Machine-learning estimates, not calculations

We ran ML-estimated r²SCAN+rVV10 on a film of rhombohedral LaCuO3(01-12) on rhombohedral NaNO3(10-14) (remark: this method failed a lab check: work of separation) and found that its ideal work of separation is 0.82 J/m^2.

We ran ML-estimated r²SCAN+rVV10 on a film of trigonal ThCu2P2(10-11) on rhombohedral Tl2O(0001) and found that its ideal work of separation is 0.59 J/m^2.

We ran ML-estimated r²SCAN+rVV10 on a film of tetragonal Ti3Ge(101) on orthorhombic Ir2Si(001) and found that its ideal work of separation is 4.67 J/m^2.

When a film of AlB2-type ThNi2(10-11) on α-SnWO4(010) is calculated with ML-estimated r²SCAN+rVV10 (remark: this method failed a lab check: work of separation), the ideal work of separation is 2.11 J/m^2.

We ran ML-estimated r²SCAN+rVV10 on Pbcn FeAl3Si2(100) on C2/m In2Ge2O7(110) (remark: this method failed a lab check: work of separation) and found that its ideal work of separation is 1.87 J/m^2.

When a film of hexagonal Ta2GaC(0001) on orthorhombic FeAl6(001) is calculated with ML-estimated r²SCAN+rVV10, the ideal work of separation is 4.15 J/m^2.

We ran ML-estimated r²SCAN+rVV10 on a film of orthorhombic Ag3Sn(100) on spinel ZnCr2O4(111) (remark: this method failed a lab check: work of separation) and found that its ideal work of separation is 1.26 J/m^2.

We ran ML-estimated r²SCAN+rVV10 on a film of columbite MgNb2O6(100) on α-CdP2(110) and found that its ideal work of separation is 1.19 J/m^2.